Estimated by a model fitted to DFT

[ML-r2SCAN+rVV10] rhombohedral MgTiO3 (01-12) covered by scheelite-type CaWO4 (001): work of separation = 1.6 J/m2
[ML-r2SCAN+rVV10] R-3c Ni3C(10-14) on Fd-3m ZrMo2(110): work of separation = 5 J/m2
[ML-r2SCAN+rVV10] rhombohedral MgAl2Se4 (0001) covered by tetragonal TiAl (101) (remark: this method failed a lab check: work of separation): work of separation = 0.5 J/m2
[ML-r2SCAN+rVV10] cubic HoTl (100) covered by trigonal Ti3O (0001): work of separation = 3.3 J/m2